Machine-learning estimates, not calculations

Within estimated r2SCAN+rVV10, cubic KCl (100) covered by cubic Mo$_{3}$Ge (100) (remark: this method failed a lab check: work of separation) is found to have a work of separation of 0.6 J/m².

Within estimated r2SCAN+rVV10, tetragonal Ba$_{2}$OTe (001) covered by cubic MnO (100) is found to have a work of separation of 0.6 J/m².

Bi (0001) on top of Mo-terminated Mo$_{2}$B (001) was studied in estimated r2SCAN+rVV10 (remark: this method has passed no lab check, and failed one on pairs that react), where its work of separation equals 2.4 J/m².

NiAl (110) on top of LiF (110) was studied in estimated r2SCAN+rVV10 (remark: this method failed a lab check: a work of adhesion's change between two substrates), where its work of separation equals 0.7 J/m².

hexagonal Ti (0001) covered by tetragonal Ta$_{2}$Ni (211) was studied in estimated r2SCAN+rVV10, where its work of separation equals 4.8 J/m².

tetragonal MoO$_{2}$ (100) covered by orthorhombic YGe$_{3}$ (010) was studied in estimated r2SCAN+rVV10, where its work of separation equals 2.4 J/m².

Within estimated r2SCAN+rVV10, hexagonal Y$_{5}$Ge$_{3}$ (0001) covered by hexagonal Nb$_{4}$AlC$_{3}$ (0001) is found to have a work of separation of 3.2 J/m².

Tl(0001) on HfO2(111) (baddeleyite structure) was studied in estimated r2SCAN+rVV10 (remark: this method failed a lab check: a work of adhesion's change between two substrates), where its work of separation equals 0.5 J/m².